Surrogate-model predictions

ML-estimated HSE06 predicts that Ag on the Si sublattice adjacent to the Sn-on-Si substitution in 3C-SiC has a binding energy (positive if they attract) (between neutral defects) of -0.07 eV. estimated HSE06 predicts that interstitial Cr paired with a F atom at an interstitial site in monoclinic HfO2 (P21/c) (remark: shallow levels aren't counted) has a transition level above valence band (-1/-2) of 5.1 eV. ML-predicted HSE06 gives Mn at a site normally held by Hf in the first coordination shell of a single Mg atom replacing Zr in HfZrO4 (Pc) (an ordered alloy) a reaction energy gain for Mg_Zr(-1) + Mn_Hf(0) → Mg_Zr–Mn_Hf(-1) of 0.63 eV.